These calculated values have been blurred a little, so none is exact

Crystal & Symmetry & System & Theory & Remark & Result \\
\hline
monoclinic HfO2 & - & Al on Hf's site next to In on Hf's site & approximate HSE06 & - & binding energy (attraction positive) for Al_Hf(-1) + In_Hf(-1) → Al_Hf–In_Hf(-2) -0.13 eV \\
wurtzite AlN & - & H interstitial beside Zn on the Al site & approximate HSE06 & - & binding energy (Fermi level at the conduction band's bottom) -0.24 eV \\
β-Si3N4 & P63/m & 1NN complex of C occupying one N site with one O atom in place of a host N atom & approximate HSE06 & - & binding energy evaluated at the valence band's top -0.42 eV \\
zinc-blende InP & F-43m & S on P's site next to Si on In's site & approximate HSE06 & - & binding energy, neutral complex from neutral partners -0.64 eV \\
wurtzite ZnO & - & Cu at a site normally held by Zn as a nearest neighbour of a single N atom replacing O & approximate HSE06 & - & energy gain upon Cu_Zn(0) + N_O(+2) → Cu_Zn–N_O(+2) 1.35 eV \\
monoclinic ZrO2 & P21/c & C occupying one O site as a nearest neighbour of Ti occupying one Zr site & approximate HSE06 & the host may rearrange around C_O–Ti_Zr(+6); C_O–Ti_Zr(+6) may not be converged; C_O(+6) may not be converged & complex binding energy for total charge +6 0.63 eV \\
orthorhombic Si2N2O & - & H interstitial with a single H interstitial as its nearest neighbour & approximate HSE06 & the host may rearrange around H_i–H_i(-2) & binding energy (Fermi level at the conduction band's bottom) 0.15 eV \\
diamond cubic Si & Fd-3m & Bi on Si's site next to Pt on Si's site & approximate HSE06 & - & binding energy (positive if they attract) (between neutral defects) 0.87 eV \\
4H-SiC & - & P_Si-C_i pair & approximate HSE06 & - & complex binding energy, P_Si(+1) + C_i(0) → P_Si–C_i(+1) 0.6 eV \\
β-Ga2O3 & - & nearest-neighbor pair of a N atom occupying an O site and substitutional Li on the Ga sublattice & approximate HSE06 & - & energy gain upon Li_Ga(-1) + N_O(+1) → Li_Ga–N_O(0) 1.37 eV \\
alpha-quartz SiO2 & P3221 & complex of a N_O substitution and substitutional N on the O sublattice & approximate HSE06 & - & stabilization energy of the pair in N_O(-1) + N_O(0) → N_O–N_O(-1) 0.44 eV \\
hexagonal GaN & - & nearest-neighbor pair of an extra, interstitial Be atom and Be replacing a Ga atom & approximate HSE06 & - & binding energy when E_F lies at mid-gap 1.16 eV \\
zinc-blende ZnS & - & chlorine substituting for sulfur paired with a V_S vacancy & approximate HSE06 & - & fixed-charge binding energy for Cl_S(+1) + v_S(0) → Cl_S–v_S(+1) 0.2 eV \\
In0.5Ga0.5As, with In and Ga in alternate (001) planes (the real alloy is mostly random) & - & Si_Ga-Si_Ga complex & approximate HSE06 & Si_Ga–Si_Ga(+2) can rearrange into a lower defect & binding energy of the neutral pair -0.59 eV \\
diamond & - & S on C's site next to a vacancy of C & approximate HSE06 & - & pair binding energy (S_C(0) + v_C(-2) → S_C–v_C(-2)) 9.71 eV \\
HfZrO4 & Pc & substitutional Y on the Zr site and the Sr-on-Hf substitution on neighbouring sites, an ordered alloy & approximate HSE06 & - & energy lowering upon pairing, Sr_Hf(0) + Y_Zr(-1) → Sr_Hf–Y_Zr(-1) 0.25 eV \\